Estimates from a network trained on simulations for real and hypothetical materials (not calculations):

Calculations on monoclinic Y2SiO5 (11-1) on top of orthorhombic Sr2Sn (100) with ML-r2SCAN+rVV10 with HSE06 band edges yield a valence band offset Ev(film) − Ev(substrate) of -5.2 eV.
With ML-r2SCAN+rVV10 with HSE06 band edges, we obtain for cubic CdTe (110) on top of cubic InP (111)B, coincidence cell 3 a valence band offset Ev(film) − Ev(substrate) of 0.1 eV.
With ML-r2SCAN+rVV10 with HSE06 band edges, we obtain for tetragonal AgAlSe2 (110) on top of ferroelectric orthorhombic ZrO2 (100) a valence band offset Ev(film) − Ev(substrate) of 2.9 eV.
Calculations on rhombohedral Te4O9 (0001) on top of trigonal CaMg2Sb2 (10-11) with ML-r2SCAN+rVV10 with HSE06 band edges yield a valence band offset Ev(film) − Ev(substrate) of -3.5 eV.
With ML-r2SCAN+rVV10 with HSE06 band edges, we obtain for Fm-3m KF(100) on F-43m InAs(110) a valence band offset Ev(film) − Ev(substrate) of -4.5 eV.
With ML-r2SCAN+rVV10 with HSE06 band edges, we obtain for orthorhombic TaVO5 (100) on top of sillenite Bi12GeO20 (100) a valence band offset Ev(film) − Ev(substrate) of -1.5 eV.
Calculations on I-42d ZnCN2(110) on P63/mmc MoSe2(0001) with ML-r2SCAN+rVV10 with HSE06 band edges yield a valence band offset Ev(film) − Ev(substrate) of -1.9 eV.
With ML-r2SCAN+rVV10 with HSE06 band edges, we obtain for orthorhombic PbCl2 (100) on top of monoclinic V2O5 (001) a valence band offset Ev(film) − Ev(substrate) of 1.7 eV.
Calculations on A-type Nd2O3 (0001) on top of trigonal Pr2O2S (0001) with ML-r2SCAN+rVV10 with HSE06 band edges (remark: 4f levels left out) yield a valence band offset Ev(film) − Ev(substrate) of -0.8 eV.
With ML-r2SCAN+rVV10 with HSE06 band edges, we obtain for orthorhombic Ca2Ge (100) on top of tetragonal CuGaSe2 (110) a valence band offset Ev(film) − Ev(substrate) of 0.7 eV.
With ML-r2SCAN+rVV10 with HSE06 band edges, we obtain for F-43m CuBr(110) on I-42d CuPN2(100) a valence band offset Ev(film) − Ev(substrate) of 0.4 eV.
Calculations on rock-salt CdO (100) on top of orthorhombic ZrGeTe4 (010) with ML-r2SCAN+rVV10 with HSE06 band edges yield a valence band offset Ev(film) − Ev(substrate) of -1.1 eV.
Calculations on R-3m KNdTe2(0001) on I-42d AgInS2(110), fit 2 with ML-r2SCAN+rVV10 with HSE06 band edges (remark: 4f levels left out) yield a valence band offset Ev(film) − Ev(substrate) of 1.7 eV.
With ML-r2SCAN+rVV10 with HSE06 band edges, we obtain for rhombohedral KNdS2 (10-14) on top of tetragonal AlInP2 (001) [zincblende (100)] (remark: 4f levels left out) a valence band offset Ev(film) − Ev(substrate) of -1.2 eV.
With ML-r2SCAN+rVV10 with HSE06 band edges, we obtain for rhombohedral RbLaSe2 (10-14) on top of cubic RuSi (110), coincidence cell 3 a valence band offset Ev(film) − Ev(substrate) of -1.4 eV.
Calculations on I4/mmm La2O2Te(101) on P42/nmc TiO2(101) with ML-r2SCAN+rVV10 with HSE06 band edges yield a valence band offset Ev(film) − Ev(substrate) of 3.7 eV.
With ML-r2SCAN+rVV10 with HSE06 band edges, we obtain for TiO2 (112) [I41/amd] on top of trigonal SiO2 (01-11) a valence band offset Ev(film) − Ev(substrate) of 0.6 eV.
With ML-r2SCAN+rVV10 with HSE06 band edges, we obtain for trigonal Nd2O2Se (01-11) on top of tetragonal MgF2 (100), coincidence cell 2 (remark: 4f levels left out) a valence band offset Ev(film) − Ev(substrate) of 5.7 eV.
Calculations on rhombohedral Bi2Te2Se (0001) on top of orthorhombic Sr2Ta2O7 (010), coincidence cell 2 with ML-r2SCAN+rVV10 with HSE06 band edges yield a valence band offset Ev(film) − Ev(substrate) of 2.0 eV.
With ML-r2SCAN+rVV10 with HSE06 band edges, we obtain for I-42d CaGeN2(101) on C2/m AlNbO4(110) a valence band offset Ev(film) − Ev(substrate) of 2.5 eV.
With ML-r2SCAN+rVV10 with HSE06 band edges, we obtain for cubic CsF (100) on top of monoclinic InTaO4 (110) a valence band offset Ev(film) − Ev(substrate) of -0.7 eV.
Calculations on R-3c AlF3(01-12) on R-3c AlF3(11-20) with ML-r2SCAN+rVV10 with HSE06 band edges yield a valence band offset Ev(film) − Ev(substrate) of 0.5 eV.
Calculations on cubic KCl (100) on top of tetragonal InGaAs2 (100) [zincblende (110)] with ML-r2SCAN+rVV10 with HSE06 band edges yield a valence band offset Ev(film) − Ev(substrate) of -3.4 eV.
Calculations on P-3m1 MgBr2(0001) on Fm-3m K2PtCl6(100) with ML-r2SCAN+rVV10 with HSE06 band edges yield a valence band offset Ev(film) − Ev(substrate) of -1.4 eV.
With ML-r2SCAN+rVV10 with HSE06 band edges, we obtain for rhombohedral KLaS2 (10-14) on top of hexagonal BaAgP (10-10) a valence band offset Ev(film) − Ev(substrate) of -2.4 eV.
With ML-r2SCAN+rVV10 with HSE06 band edges, we obtain for cubic InP (110) on top of rhombohedral NaTlO2 (10-14) a valence band offset Ev(film) − Ev(substrate) of 1.7 eV.
With ML-r2SCAN+rVV10 with HSE06 band edges, we obtain for rhombohedral KYS2 (0001) on top of orthorhombic SrHfO3 (010) a valence band offset Ev(film) − Ev(substrate) of 2.4 eV.
Calculations on Fm-3m Ar(100) on Pnma BaSi2O5(100) with ML-r2SCAN+rVV10 with HSE06 band edges yield a valence band offset Ev(film) − Ev(substrate) of -4.9 eV.
With ML-r2SCAN+rVV10 with HSE06 band edges, we obtain for pyrochlore Lu2Sn2O7 (110) on top of chalcopyrite CaGeN2 (100) a valence band offset Ev(film) − Ev(substrate) of -1.8 eV.
With ML-r2SCAN+rVV10 with HSE06 band edges, we obtain for tetragonal Ag2BaGeS4 (110) on top of cubic Si (111) a valence band offset Ev(film) − Ev(substrate) of -0.3 eV.
With ML-r2SCAN+rVV10 with HSE06 band edges, we obtain for tetragonal HgCdTe2 (112) [zincblende (110)] on top of orthorhombic LaYO3 (001), coincidence cell 2 a valence band offset Ev(film) − Ev(substrate) of 1.7 eV.
With ML-r2SCAN+rVV10 with HSE06 band edges, we obtain for cubic Cs2PbCl6 (111) on top of tetragonal SrS2 (112), coincidence cell 2 a valence band offset Ev(film) − Ev(substrate) of -2.2 eV.